Approximate values from a learned model for possibly hypothetical materials (not first-principles results)

compound & symmetry & functional & intraband plasma frequency [eV] \\
\hline
Mn$_5$Nb$_2$Ti$_3$ & R3m & ML-r2SCAN meta-GGA & 2.57 \\
Cu$_5$Pt$_4$Sn$_2$Sr$_2$Zn$_3$ & P4/nmm & ML-r2SCAN meta-GGA & 4.67 \\
AuInMg & Imm2 & ML-r2SCAN meta-GGA & 6.89 \\
Pt$_3$SiTi$_2$ & P2/m & ML-r2SCAN meta-GGA & 2.77 \\
BCo$_2$Tc & Cmcm & ML-r2SCAN meta-GGA & 3.12 \\
BeGaFePt & P1 & ML-r2SCAN meta-GGA & 2.79 \\
AuMgPd$_6$ & P4/mmm & ML-r2SCAN meta-GGA & 5.43 \\
AuCuGa$_4$ & C2/m & ML-r2SCAN meta-GGA & 7.21 \\
BFe$_3$Ga & C2/m & ML-r2SCAN meta-GGA & 3.03 \\
La5In2Ga & Pbam & ML-r2SCAN meta-GGA & 1.79 \\
MoRhTa & Ima2 & ML-r2SCAN meta-GGA & 4.36 \\
Ca$_5$Sc & Pnma & ML-r2SCAN meta-GGA & 1.94 \\
Cu$_6$NiRh$_3$Sr$_2$ & Pmm2 & ML-r2SCAN meta-GGA & 3.06 \\
HfSbTe$_4$ & Imm2 & ML-r²SCAN+rVV10 & 2.81 \\
GeNi$_4$Pt$_{11}$Y$_4$ & C2/m & ML-r2SCAN meta-GGA & 2.76 \\
Hf$_2$MgZr$_2$ & Cmcm & ML-r2SCAN meta-GGA & 2.95 \\